# Estimates from a network trained on simulations for real and hypothetical materials

Co2CuSi3Pd2Au2 (#115) was studied in ML-r²SCAN, where its permittivity at 633 nm (ε1) equals -0.8. Within ML-r²SCAN, Ti2MgSi4 (#63) is found to have a permittivity at 633 nm (ε1) of 8.1. La3Ag2Al9 (#71) was studied in ML-r²SCAN, where its permittivity at 633 nm (ε1) equals -1.6. Within ML-r²SCAN, LaPdAgCu (#63) is found to have a permittivity at 633 nm (ε1) of -3.5. Ca2Mg3Sn (#69) was studied in ML-r²SCAN, where its permittivity at 633 nm (ε1) equals -8.9. Y8AgPd8Au7 (#12) was studied in ML-r²SCAN, where its permittivity at 633 nm (ε1) equals -1.6. Within ML-r²SCAN, CaMnGa2 (#63) is found to have a permittivity at 633 nm (ε1) of -1.2. LaPdAgZn (#160) was studied in ML-r²SCAN, where its permittivity at 633 nm (ε1) equals -6.9. NbWCrMn (#216) was studied in ML-r²SCAN, where its permittivity at 633 nm (ε1) equals 8.8. Within ML-r²SCAN, LaPdAgBi (#16) is found to have a permittivity at 633 nm (ε1) of 3.1. Within ML-r²SCAN, La2CuP (Amm2) is found to have a permittivity at 633 nm (ε1) of 2.4. PdAg2Au4 (#65) was studied in ML-r²SCAN, where its permittivity at 633 nm (ε1) equals -10.5. BeIn5CuPt5Rh2 (#160) was studied in ML-r²SCAN, where its permittivity at 633 nm (ε1) equals -4.9. Within ML-r²SCAN, ScAuSb (#129) is found to have a permittivity at 633 nm (ε1) of 5.1. Sn18Pd12Pt5Au5 (#10) was studied in ML-r²SCAN, where its permittivity at 633 nm (ε1) equals -10.3. Within ML-r²SCAN, BaIn5Sb2 (#71) is found to have a permittivity at 633 nm (ε1) of -9.2. CaPtSi11 (#12) was studied in ML-r²SCAN, where its permittivity at 633 nm (ε1) equals 14.7. Within ML-r²SCAN, Y4AgHg3 (#139) is found to have a permittivity at 633 nm (ε1) of 0.6. Sc2Rh3Zn (#164) was studied in ML-r²SCAN, where its permittivity at 633 nm (ε1) equals -4.2. Within ML-r²SCAN, Y2AgAu6 (#12) is found to have a permittivity at 633 nm (ε1) of -5.1. CaSr3Si4 (Im-3m) was studied in ML-r²SCAN, where its permittivity at 633 nm (ε1) equals 6.2. Within ML-r²SCAN, Cr2IrC (#194) is found to have a permittivity at 633 nm (ε1) of -4.7. Within ML-r²SCAN, BaY2Sb2 (Cmcm) is found to have a permittivity at 633 nm (ε1) of 8.6. LaNi4Si6 (#187) was studied in ML-r²SCAN, where its permittivity at 633 nm (ε1) equals 3.5. Within ML-r²SCAN, Y4AgZn5 (#123) is found to have a permittivity at 633 nm (ε1) of -0.6. Within ML-r²SCAN, CaGaIr2 (#63) is found to have a permittivity at 633 nm (ε1) of -2.8. Fe2MnCu (#225) was studied in ML-r²SCAN, where its permittivity at 633 nm (ε1) equals -5.2. Ca2La4Al6V3Pd3 (#69) was studied in ML-r²SCAN, where its permittivity at 633 nm (ε1) equals -0.9. Ba3ScZn4 (#123) was studied in ML-r²SCAN, where its permittivity at 633 nm (ε1) equals -4.7. Within ML-r²SCAN, YScCr2Si5Pt3 (Pmm2) is found to have a permittivity at 633 nm (ε1) of 8.3. Within ML-r²SCAN, Ca4Sn10In21 (#12) is found to have a permittivity at 633 nm (ε1) of -25.0. ZrRuPdAl5 (#107) was studied in ML-r²SCAN, where its permittivity at 633 nm (ε1) equals 7.4.